MnFeRhSn (space group I-4m2); ML-r²SCAN; estimated band gap: 0.0 eV
ordered AuAl0.25Ga0.75 (space group R3); ML-r²SCAN; estimated band gap: 0.0 eV
Y3Pd12Al (space group P4/mmm); ML-r²SCAN; estimated band gap: 0.0 eV
Sr2Y3Al6Cr (space group C2/m); ML-r²SCAN; estimated band gap: 0.0 eV
La2Zr4CoSi2B6Rh (space group P-4m2); ML-r²SCAN; estimated band gap: 0.0 eV
Fe3Ga2Ge (space group P-3m1); ML-r²SCAN; estimated band gap: 0.0 eV
ZrMoCu (space group P4/nmm); ML-r²SCAN; estimated band gap: 0.0 eV
La2CuIn7 (space group P4mm); ML-r²SCAN; estimated band gap: 0.0 eV